non-crystalline Ti₀.₅₁Ge₀.₃₇Sr₀.₁₂O₁.₈₈ / ML-r2SCAN+rVV10 (remark: a learned potential made the glass) / material density 4.1 g cm⁻³
non-crystalline Y₀.₆₄Ti₀.₂₃Ta₀.₁₃OxNy (N/(N+O) = 0.22) / ML-r2SCAN+rVV10 (remark: a learned potential made the glass) / material density 5.5 g cm⁻³
non-crystalline P₂₄S₂₂Se₄₂W₁₂ / ML-r2SCAN+rVV10 (remark: a learned potential made the glass) / material density 4.0 g cm⁻³
a-Fe₈₄Nb₅Si₁₁ / ML-r2SCAN (remark: a learned potential made the glass) / material density 7.4 g cm⁻³
a-B₉Fe₂₉Ni₄₂Si₂₀ / ML-r2SCAN (remark: a learned potential made the glass) / material density 7.3 g cm⁻³
a-B₂₅Co₁₉Fe₅₆ / ML-r2SCAN (remark: a learned potential made the glass) / material density 7.5 g cm⁻³
non-crystalline Al₉B₆₉P₁₈Si₄ / ML-r2SCAN (remark: a learned potential made the glass) / material density 4.1 g cm⁻³
non-crystalline Ti₀.₅₆Pb₀.₄₄O₁.₅₆ / ML-r2SCAN+rVV10 (remark: a learned potential made the glass) / material density 6.3 g cm⁻³